Sr3Au2In3 (#8) by ML-r2SCAN -> E_form -0.67 eV per atom
Cd2MgPuO6 (#146) by ML-r2SCAN -> E_form -2.18 eV per atom